non-crystalline Ga$_{0.27}$Ge$_{0.07}$Se$_{0.66}$
functional: ML-r2SCAN+rVV10
remark: a learned potential made the glass
E: 26.2 GPa

amorphous Ta oxynitride with 39% N
functional: ML-r2SCAN+rVV10
remark: a learned potential made the glass
E: 135 GPa